Machine-learning estimates, not calculations

I4/m Nb21S8(100) on Pnnm RuSb2(010) by ML-predicted r²SCAN+rVV10 (remark: this method failed a lab check: work of separation) -> ideal work of separation (W_sep) 2.05 J/m2
cubic LaTe(100)/cubic ZrCoBi(110) junction by ML-predicted r²SCAN+rVV10 (remark: this method failed a lab check: work of separation) -> ideal work of separation (W_sep) 1.29 J/m2
tetragonal Ba2ZrO4(001)/cubic RuSi(100) junction by ML-predicted r²SCAN+rVV10 -> ideal work of separation (W_sep) 1.06 J/m2
orthorhombic FeAl3Si2(100)/rhombohedral RbSmS2(10-14) junction by ML-predicted r²SCAN+rVV10 (remark: this method failed a lab check: work of separation) -> ideal work of separation (W_sep) 0.79 J/m2
hexagonal Mg(10-10)/orthorhombic BaCu2Se2(101) junction by ML-predicted r²SCAN+rVV10 (remark: this method failed a lab check: work of separation) -> ideal work of separation (W_sep) 1.22 J/m2
Pnma ScAlO3(001) on P-421m BaS3(001) by ML-predicted r²SCAN+rVV10 -> ideal work of separation (W_sep) 0.31 J/m2
Al(111)/SiO2(111) (α-cristobalite type) interface by ML-predicted r²SCAN+rVV10 (remark: this method failed a lab check: a work of adhesion's change between two substrates) -> separation work 0.82 J/m2
hexagonal BaNiO3(10-10)/trigonal BaSb2O6(11-20) junction by ML-predicted r²SCAN+rVV10 -> ideal work of separation (W_sep) 0.72 J/m2
Pm-3m ScAl3(110) on P21/m TaSe3(001) by ML-predicted r²SCAN+rVV10 -> ideal work of separation (W_sep) 1.55 J/m2
cubic ScAl3(111)/trigonal GeO2(10-10) junction by ML-predicted r²SCAN+rVV10 (remark: this method failed a lab check: work of separation) -> ideal work of separation (W_sep) 2.91 J/m2
orthorhombic Cu2SnTe3(010)/cubic Mg2Si(110) junction by ML-predicted r²SCAN+rVV10 (remark: this method failed a lab check: work of separation) -> ideal work of separation (W_sep) 1.25 J/m2
cubic RuAl(110)/orthorhombic CaNb2O6(010) junction by ML-predicted r²SCAN+rVV10 (remark: this method failed a lab check: work of separation) -> ideal work of separation (W_sep) 1.48 J/m2
orthorhombic Ni2Si(101)/orthorhombic SnS(100) junction by ML-predicted r²SCAN+rVV10 (remark: this method failed a lab check: work of separation) -> ideal work of separation (W_sep) 1.12 J/m2
cubic Co(100)/hexagonal ZrTe(10-10) junction by ML-predicted r²SCAN+rVV10 -> ideal work of separation (W_sep) 1.43 J/m2
Be(0001) on ZnTiO3(10−14) (ilmenite structure) by ML-predicted r²SCAN+rVV10 (remark: this method failed a lab check: a work of adhesion's change between two substrates) -> separation work 1.39 J/m2
cubic V3Ge(100)/orthorhombic Ca2Ge(100) junction by ML-predicted r²SCAN+rVV10 (remark: this method failed a lab check: work of separation) -> ideal work of separation (W_sep) 1.82 J/m2